Machine-learning estimates, not calculations

Task: estimate the ML-estimated HSE06 result for Na on Mg's site next to Se on O's site in rock-salt MgO.
Answer: stabilization energy of the pair in Na_Mg(0) + Se_O(+2) → Na_Mg–Se_O(+2) 1.8 eV